ML estimates for known or invented materials (not first-principles results)

aluminum silicon boron oxide glass (Si/(Al+Si+B) = 0.15, B/(Al+Si+B) = 0.13) by ML-r²SCAN+rVV10 (remark: a learned potential made the glass) -> Young's modulus (Y) 125 GPa
rhombohedral Sr2NBr(0001)/rhombohedral GeTe(11-20) by ML-r²SCAN+rVV10 with HSE06 band edges -> valence band offset (Sr2NBr relative to GeTe) -1.07 eV
Ca2MnPd8Ru2 (Pmma) by ML-r2SCAN -> predicted bandgap 0.00 eV
zirconium hafnium tantalum oxide glass (Hf/(Zr+Hf+Ta) = 0.18, Ta/(Zr+Hf+Ta) = 0.05) by ML-r²SCAN+rVV10 (remark: a learned potential made the glass) -> ρ 6.40 g/cm^3
SiAlBON glass (19.2 at.% Si, 14.3 at.% Al, 7.4 at.% B, 35.5 at.% O and 23.6 at.% N) by ML-r²SCAN with HSE06's shift (remark: a learned potential made the glass; this method failed a lab check) -> predicted Tauc band gap 5.28 eV
Pnma BaCu2Se2(001) on Fd-3m Si(100) by ML-r²SCAN+rVV10 with HSE06 band edges -> valence band offset (BaCu2Se2 relative to Si) -0.20 eV
zirconium magnesium silicon oxide glass (Mg/(Zr+Mg+Si) = 0.27, Si/(Zr+Mg+Si) = 0.18) by ML-r2SCAN (remark: a learned potential made the glass) -> static dielectric constant 16.3
CH3KN2O (Pbca) by ML-HSE06 -> predicted bandgap 6.04 eV
Ag2CdSnTe3S (Cm) by ML-r²SCAN+rVV10 -> G 12.5 GPa
Pr2Rh3Ge (R-3m) by ML-PBEsol -> ΔEf -0.77 eV per atom
Na2In3SbS7 (Pm) by ML-r²SCAN+rVV10 -> electron effective mass m* 0.46 m_0
tetragonal Ti5Se4(100)/scheelite-type HfGeO4(112) interface by ML-r²SCAN+rVV10 with HSE06 band edges (remark: this method failed a lab check) -> electron Schottky barrier 1.88 eV
Mg3HgSe4 (Pmn21) by ML-r²SCAN+rVV10 -> effective mass of a hole (m*h) 1.37 m_0
silicon boron aluminum strontium oxide glass (B/(Si+B+Al+Sr) = 0.3, Al/(Si+B+Al+Sr) = 0.28, Sr/(Si+B+Al+Sr) = 0.09) by ML-r²SCAN+rVV10 (remark: a learned potential made the glass) -> formation energy -2.95 eV per atom
FrMgSb(001) (P4/nmm) by ML-r2SCAN -> surface energy per unit area 0.08 J m-2
LiEuTiO4(100) (Pbcm) by ML-r2SCAN -> ionization potential (IP) 5.32 eV
Ga12GeO20 (I23), neutral gallium vacancy, Ga-rich by ML-r2SCAN -> formation enthalpy 8.76 eV
solid solution of mercury in rhodium at a temperature of 600 K by ML-r2SCAN -> segregation free energy at grain boundaries (ΔF_seg) -0.71 eV
Zn2ZrO4(110) (I-42d) by ML-r2SCAN -> ionization potential (IP) 7.21 eV
bcc Li(100)/monoclinic MgWO4(010) interface by ML-r²SCAN+rVV10 with HSE06 band edges (remark: this method failed a lab check) -> electron Schottky barrier 0.31 eV
SrNiO2 (C2/c), Sr and Ni on each other's sites, charge: 0 by ML-r2SCAN -> formation energy of a close antisite pair 3.09 eV
TlInIBrO2 (Cmmm) by ML-r²SCAN+rVV10 -> ΔEf -1.04 eV per atom
Ru (P63/mmc), Pt in dilute solid solution by ML-r2SCAN -> ΔH_sol (elemental solute reference) 0.10 eV
Zn6GaIn3 (C2221) by ML-r2SCAN -> plasma frequency ωp 7.11 eV